Machine-learning estimates, not calculations

| Crystal | Theory | Interface separation energy [J/m²] |
|---|---|---|
| LaB6 (111) with a BaNbO3 (111) overlayer | ML-r2SCAN+rVV10 | 2.66 |